Values estimated by a neural network (not simulated directly).

In0.9375Al0.0625As0.875P0.125/In0.4375Al0.5625As0.9375Sb0.0625 on InP(001) / ML-HSE06 with spin–orbit coupling (remark: this method failed a lab check) / barrier height for holes going from In$_{0.9375}$Al$_{0.0625}$As$_{0.875}$P$_{0.125}$ to In$_{0.4375}$Al$_{0.5625}$As$_{0.9375}$Sb$_{0.0625}$: 0.22 eV